Surrogate-model predictions for known or invented materials (not simulated directly)

When Fe5Pd2W2 (C2/m, no. 12) is calculated with ML-r2SCAN, the interband ε2 (3 eV) is 21.8.

When RhPt9MoNi6Sc (Pmmm, no. 47) is calculated with ML-r2SCAN, the interband ε2 (3 eV) is 16.6.

When Ag9NiZn20 (P321, no. 150) is calculated with ML-r2SCAN, the interband ε2 (3 eV) is 10.0.

We ran ML-r2SCAN on Y2Zn (C2/m) and found that its interband ε2 (3 eV) is 9.2.